| crystal | theory | remark | density [g/cm³] |
|---|---|---|---|
| glassy Ge<sub>19</sub>Si<sub>23</sub>As<sub>17</sub>Te<sub>41</sub> (at.%) | ML-r2SCAN+rVV10 | a learned potential made the glass | 4.70 |
| glassy W<sub>49</sub>Si<sub>18</sub>B<sub>33</sub> (at.%) | ML-DFT (r2SCAN) | a learned potential made the glass | 13.30 |